Estimates, from a fitted model

Columns: ML-estimated bandgap [eV]; ML-estimated Debye characteristic temperature [kelvin]; ML-estimated formation energy [eV/atom]; ML-estimated mean atomic volume [Å³]; ML-estimated ε_0
K3AlTe3 = 2.76 150 -1.12 38.3 7.5
Pb₀.₉₅Ag₀.₀₅Se = 0.28 160 -0.48 28.5 232
BaZn₂Sb₁.₈₅N₀.₁₅ = 0.13 220 -0.58 27.1 22.5
Cd1 Se12 = 1.76 160 -0.05 27.6 14.4
CaSe0.2S0.8 = 4.21 400 -2.45 23.7 10.0
Na₀.₇₄Al₀.₂₆O₂ = 4.49 480 -1.46 11.70 6.3
Nd₁.₈₃Ta₁₄.₁Nb₀.₉O₃₂ = 0.37 410 -2.97 12.37 24.8
Ag1 Er1 S2 = 2.50 220 -1.52 22.2 14.6
Cs1 Li3 O4 Pb1 = 2.68 310 -1.70 13.86 10.8
CdGeP1.7Sb0.3 = 1.37 310 -0.15 23.3 14.1
In₀.₈₃Ga₀.₁₇P = 1.59 320 -0.38 24.4 12.2
La1 Li1 Se4 Si1 = 2.77 230 -1.43 24.9 12.6
LaBi3O6 = 2.55 250 -1.86 16.79 41.5
Ge3 H3 In1 O6 = 3.58 270 -1.29 13.69 9.8
Hg₀.₉₆Zn₀.₀₄Bi₂S₄ = 1.30 160 -0.32 25.4 54
Hf2 P1 S4 Tl1 = 1.52 220 -1.31 23.2 25.0